Rough figures, taken from calculations and perturbed at random

{"formula": "α-Al2O3", "case": "complex of interstitial O and interstitial O", "xc": "approximate HSE06", "remark": "O_i–O_i(-4) may not be converged", "ε(-2/-4) measured down from the conduction band edge [eV]": 3.68}
{"formula": "silicon", "case": "Zn replacing a Si atom paired with a Na atom at an interstitial site", "xc": "approximate HSE06", "transition level below conduction band (0/-1) [eV]": 0.71}
{"formula": "wurtzite AlN", "case": "Ca_Al-Zr_Al pair", "xc": "approximate HSE06", "remark": "at or just beyond a band edge in HSE06", "E_C − ε(-1/-2) [eV]": -0.08}
{"formula": "quartz (SiO2)", "sg": "P3221", "case": "vacant Si site beside S substituting for O", "xc": "approximate HSE06", "depth of the 0/-2 level below the CBM [eV]": 2.25}
{"formula": "m-HfO2", "case": "lanthanum atom occupying a hafnium site next to tungsten in place of one hafnium atom", "xc": "approximate HSE06", "transition level below conduction band (+2/+1) [eV]": 5.45}
{"formula": "quartz-type GeO2", "case": "Si substituting for Ge with the F-on-O substitution as its nearest neighbour", "xc": "approximate HSE06", "remark": "F_O–Si_Ge(-1) has rearranged away from the named sites", "+1/-1 transition level relative to the CBM (downward) [eV]": 0.77}
{"formula": "germanium", "case": "S at a Ge site", "xc": "approximate HSE06", "CBM-referenced depth of ε(+1/0) [eV]": 0.77}
{"formula": "Hf0.5Zr0.5O2 in hafnia's polar orthorhombic form, with Hf and Zr in alternate (001) planes", "case": "substitutional Si on the Hf sublattice", "xc": "approximate HSE06", "remark": "some electrons of Si_Hf(-2) may be the host's own", "charge transition level (-1/-2) below the conduction band minimum [eV]": 0.47}
{"formula": "β-Ga2O3", "sg": "C2/m", "case": "Ga vacancy", "xc": "approximate HSE06", "remark": "v_Ga(+1) can rearrange into a lower defect; the host may rearrange around v_Ga(+1); v_Ga can rearrange into a lower defect", "transition level below conduction band (+1/-1) [eV]": 2.47}
{"formula": "wurtzite GaN", "sg": "P63mc", "case": "In substituting for Ga next to Li replacing a Ga atom", "xc": "approximate HSE06", "energy of the -1/-2 transition below the conduction band bottom [eV]": 2.02}
{"formula": "rock-salt MgO", "case": "boron replacing a magnesium atom", "xc": "approximate HSE06", "energy of the 0/-1 transition below the conduction band bottom [eV]": 0.5}
{"formula": "rhombohedral LaAlO3", "case": "Si on Al's site next to a vacancy of La", "xc": "approximate HSE06", "remark": "at or just beyond a band edge in HSE06", "transition level below conduction band (-2/-4) [eV]": -0.41}